Estimated by a model fitted to DFT

In2O3 (space group Ia-3), migration of the C_O–V_O pair, bixbyite, net charge 0 by ML-r2SCAN -> migration barrier 2.11 eV
GeO2 (space group P4_2/mnm), diffusion of interstitial Mo, rutile, triply positive by surrogate r2SCAN -> migration barrier 2.2 eV
zinc-blende InP (space group F-43m), Ga on In's site next to a vacancy of In by ML-predicted HSE06 (remark: shallow levels aren't counted) -> E_CBM - E(1−/2−) 0.66 eV
alpha-Al2O3 (space group R-3c), C_Al–In_Al complex by surrogate HSE06 -> complex binding energy for n-type limit, E_F = E_c (> 0 is attractive) 2.41 eV
monoclinic HfO2, Ba_Hf–V_Hf complex by surrogate HSE06 (remark: shallow levels aren't counted) -> E_CBM - E(0/2−) 3.9 eV
diamond cubic Si (space group Fd-3m), Co_i–O_i complex by ML-estimated HSE06 -> complex binding energy for (Co_i-O_i)[1+] formed from Co_i[1+] + O_i[0] (> 0 is attractive) 0.41 eV
TiN (space group Fm-3m), migration of the Sb_Ti–V_Ti pair, rock-salt by ML-estimated r2SCAN -> migration barrier 3.87 eV
TaC (space group Fm-3m), Si migration by the vacancy mechanism, rock-salt, on C's site, paired with a vacancy of C by ML-r2SCAN -> migration barrier 4.04 eV
alpha-quartz SiO2 (space group P3_221), Sc_Si–F_i complex by ML-predicted HSE06 (remark: shallow levels aren't counted) -> E(0/1−) - E_VBM 2.11 eV
bixbyite Y2O3, pair made of Zn substituting for Y and a vanadium interstitial defect by ML-estimated HSE06 -> complex binding energy for (Zn_Y-vanadium_i)[3+] formed from Zn_Y[0] + vanadium_i[3+] (> 0 is attractive) 1.21 eV
ZnTe (space group F-43m), C on Te's site next to F on Te's site by ML-HSE06 -> complex binding energy for neutral defects (> 0 is attractive) 1.93 eV
wurtzite GaN (space group P6_3mc), F_i–Ga_i complex by ML-predicted HSE06 -> complex binding energy for (F_i-Ga_i)[0] formed from F_i[1−] + Ga_i[1+] (> 0 is attractive) 1.11 eV
WS2 (space group P6_3/mmc), diffusion of interstitial Zr, bulk 2H, doubly positive by ML-HSE06 -> migration barrier 1.41 eV
CuAu-I ordered In0.5Ga0.5As, Mn_Ga–Co_i complex, chemically ordered alloy by surrogate HSE06 -> complex binding energy for n-type limit, E_F = E_c (> 0 is attractive) 0.58 eV
WSe2 (space group P6_3/mmc), diffusion of interstitial Fe, bulk 2H, net charge 0 by surrogate HSE06 -> migration barrier 1.06 eV
β-Si3N4, In_Si–P_Si complex by surrogate HSE06 -> complex binding energy for n-type limit, E_F = E_c (> 0 is attractive) -1.21 eV
wurtzite ZnO, Hf_Zn–Fe_i complex by estimated HSE06 -> complex binding energy for neutral defects (> 0 is attractive) 0.04 eV
wurtzite AlN (space group P63mc), Fe on Al's site next to Li on Al's site by ML-HSE06 -> complex binding energy for neutral defects (> 0 is attractive) 0.4 eV
monoclinic ZrO2 (space group P2_1/c), Te_O–O_i complex by ML-predicted HSE06 -> complex binding energy for (Te_O-O_i)[2+] formed from Te_O[2+] + O_i[0] (> 0 is attractive) 2.17 eV
zinc-blende GaP (space group F-43m), K on Ga's site next to a vacancy of Ga by ML-HSE06 -> complex binding energy for (K_Ga-V_Ga)[0] formed from K_Ga[0] + V_Ga[0] (> 0 is attractive) 2.15 eV
h-BN (space group P6_3/mmc), Ag_B–Co_i complex by estimated HSE06 -> complex binding energy for neutral defects (> 0 is attractive) 5.76 eV
rutile TiO2 (space group P42/mnm), Re on Ti's site next to S on O's site by estimated HSE06 -> complex binding energy for (Re_Ti-S_O)[7+] formed from Re_Ti[3+] + S_O[4+] (> 0 is attractive) -0.68 eV
cubic CaF2, Sn_Ca–H_i complex by ML-HSE06 (remark: shallow levels aren't counted) -> E(3+/1+) - E_VBM 4.11 eV
cassiterite (SnO2), Hf_Sn–V_O complex by estimated HSE06 -> complex binding energy for neutral defects (> 0 is attractive) -0.3 eV
α-BeO, Mg_Be–N_i complex by ML-HSE06 (remark: shallow levels aren't counted) -> E(2+/1+) - E_VBM 1.21 eV
beta-Ga2O3 (space group C2/m), Ge_Ga–Ni_Ga complex by ML-estimated HSE06 -> complex binding energy for neutral defects (> 0 is attractive) 3.07 eV
hexagonal La2O3 (space group P-3m1), B on La's site next to N on O's site by ML-estimated HSE06 -> complex binding energy for (B_La-N_O)[5+] formed from B_La[0] + N_O[5+] (> 0 is attractive) 2.46 eV
Al5Y3O12 (space group Ia-3d), diffusion of interstitial Te, garnet, doubly positive by ML-predicted r2SCAN -> migration barrier 1.13 eV
SiC (space group F-43m), migration of the La_Si–V_Si pair, 3C, net charge 0 by ML-predicted r2SCAN -> migration barrier 5.63 eV
InGaZnO4 (space group P2/m), K on In's site next to interstitial Be, an ordered alloy by ML-HSE06 -> complex binding energy for (K_In-Be_i)[0] formed from K_In[2−] + Be_i[2+] (> 0 is attractive) 2.05 eV
HfZrO4 (space group Pc), Ba on Hf's site next to a vacancy of Hf, an ordered alloy by ML-predicted HSE06 (remark: shallow levels aren't counted) -> E(2−/4−) - E_VBM 2.1 eV
MgO (space group Fm-3m), Li_Mg–Zn_Mg complex by ML-predicted HSE06 -> complex binding energy for E_F = E_v + E_g/2 (> 0 is attractive) 0.07 eV